These calculated values have been blurred a little, so none is exact.

Here the rigid work of separation for an Al(111) contact to 1L-PbI2 is given by approximate r2SCAN+rVV10 as about 0.23 J m-2.
The predicted rigid work of separation for a CoSi2(111) contact to 1L-HfSe2, using approximate r2SCAN+rVV10, is 0.64 J m-2.
The unrelaxed work of adhesion for amorphous SiO2 covered by Fe3Lu (remark: a learned potential made the glass), according to approximate DFT-r2SCAN, is about 2.85 J m-2.
For a Bi(0001) contact to 1L-PtS2, the rigid work of separation expected from approximate r2SCAN+rVV10 is 0.37 J m-2.
The approximate DFT-r2SCAN value of the unrelaxed work of adhesion for amorphous SiO2 covered by Au (remark: a learned potential made the glass) is about 0.2 J m-2.
Density functional theory with approximate r2SCAN+rVV10 puts the rigid work of separation for a Ta(110) contact to 1L-SnO at 1.51 J m-2.
We report the approximate DFT-r2SCAN unrelaxed work of adhesion for largely disordered Ca3W on amorphous ZrO2 with 7 O/nm² between them (remark: a learned potential made the glass) as 3.4 J m-2.
[approximate DFT-r2SCAN] The unrelaxed work of adhesion for amorphous HfO2 covered by Ti3V (remark: a learned potential made the glass) is 4.35 J m-2.
Result for crystalline ZrAlN2 on amorphous Al2O3 with 4.5 O/nm² between them (remark: a learned potential made the glass), approximate DFT-r2SCAN level, unrelaxed work of adhesion: 3.88 J m-2.
The value we adopt for the approximate DFT-r2SCAN unrelaxed work of adhesion of amorphous HfO2 covered by crystalline Nb3HfC4, with 4.5 interfacial O atoms per nm² (remark: a learned potential made the glass) is about 3.15 J m-2.
In the case of Pt3Ga on amorphous SiO2 (remark: a learned potential made the glass), the unrelaxed work of adhesion from approximate DFT-r2SCAN is 0.04 J m-2.
Density functional theory with approximate DFT-r2SCAN puts the unrelaxed work of adhesion for CrFe on amorphous ZrO2 (remark: a learned potential made the glass) at about 2.99 J m-2.
